tetragonal Zr2Pt2ZnTe (I-42d) was studied in ML-DFT (r2SCAN), where its optical birefringence equals 0.013. Within ML-hybrid DFT (HSE06), triclinic NaZn3Sn3F17 (P1) is found to have an optical birefringence of 0.025. monoclinic Sr2HoTaO6 (C2/m) was studied in ML-DFT (r2SCAN), where its optical birefringence equals 0.018. tetragonal IrCrTeO6 (P4_2nm) was studied in ML-hybrid DFT (HSE06), where its optical birefringence equals 0.207. Within ML-r2SCAN, of the electrons alone, at long wavelengths, monoclinic TiO(SO3) (C2/c) is found to have an optical birefringence of 0.422. Within ML-r2SCAN+U and HSE06, monoclinic AgZnCdF6 (P2_1/c) is found to have an optical birefringence of 0.101. Within ML-r2SCAN+U and HSE06, rhombohedral Sr2MnB6O12 (R-3) is found to have an optical birefringence of 0.121. tetragonal Ga2InSb3 (I-4m2) was studied in ML-hybrid DFT (HSE06), where its optical birefringence equals 0.014. Within ML-r2SCAN, of the electrons alone, at long wavelengths, cubic Ba3SrZr4O12 (Im-3m) is found to have an optical birefringence of 0.000. Within ML-hybrid DFT (HSE06), triclinic Ba8TaNbCo2O16 (P1) is found to have an optical birefringence of 0.069. sulvanite-type Cu3VSe4 was studied in ML-DFT (r2SCAN), where its optical birefringence equals 0.000. Within ML-hybrid DFT (HSE06), monoclinic FrRbSnO3 (C2/c) is found to have an optical birefringence of 0.089.